Rough figures, taken from calculations and perturbed at random

| Compound | Space group | System | Functional | Result |
|---|---|---|---|---|
| 4H-silicon carbide | P63mc, hexagonal | substitutional vanadium on the silicon site paired with a carbon interstitial | approximate HSE06 | (+2/+1) charge transition level above the VBM 0.92 eV |
| hafnium oxide | Pca21, orthorhombic | substitutional indium on the hafnium site (In(Hf)) | approximate HSE06 | (0/-1) charge transition level above the VBM 0.75 eV |